* La6Pd16In7 (space group Fm-3m): ML-DFT-r2SCAN predicted band gap with spin-orbit coupling 0.0 eV